## NaTaO3(001)/AgMg(110) interface
ML-r²SCAN+rVV10 with HSE06 band edges results
electron barrier height: 0.00 eV

## YSc3Te2 in C2/m
ML-r²SCAN+rVV10 results
bulk elastic modulus: 63 GPa

## magnesium titanium molybdenum oxide (Mg3Ti4Mo3O20) in P2/c, (010) surface plane
ML-r2SCAN results
ionization potential: 7.39 eV

## Fe-Co-Os compound Fe3CoOs4 in Amm2, (211) surface plane
ML-r2SCAN results
WF: 4.81 eV